Estimates from a network trained on simulations for real and hypothetical materials (not first-principles results)

KNaTmF5 (P21/c), at 300 K | ML-r²SCAN | ω at 90% κ_ph accumulation 148 cm-1